Estimates, from a fitted model

For each compound: ML-estimated lattice constant a [nm]; ML-estimated highest phonon frequency [cm⁻¹]
P6/mmm Ti(CoGe)6 | 0.507 364
I4/mmm Ag3AlF6 | 0.68 615
I4_1/amd Gd0.3Y0.7VO4 | 0.72 897
P-3m1 CaBa2Bi2 | 0.68 153
P-3m1 Mg2CdSb2 | 0.446 218
Pm-3m LuCd | 0.362 116
P-3m1 LiRb2YbP2O8 | 0.65 1128
P4/nmm Cu4P3Tb | 0.463 351
P4_2/n Ce4Mo2S11 | 0.87 407
Fm-3c SrCu13 | 0.89 264
Heusler FeNi2Sn | 0.589 213
P4/mmm ZrPd2.73Pt2.27P | 0.395 311
P-62m Nb6CoAs2 | 0.71 291
F-43m Pd0.2925Cl0.6825Al1.05Ag0.975 | 0.73 349
I4/mmm YMn2Os2 | 0.480 293
P321 Rb2Fe2B2O7 | 0.73 1297
P6_3/mmc Y0.73Zr0.27 | 0.392 153
P6_3/mmc Ge3ScTm | 0.439 269
P-3m1 Na2MgZnSb2O8 | 0.71 754
P6/mmm Co4.4Ni0.6Y | 0.502 301
R-3m InSi6Ni3 | 0.463 388
R-3m DyZnGaO4 | 0.359 680
I4/mmm ZnSbO2I | 0.488 630
Fd-3m FeIr2O4 | 0.82 635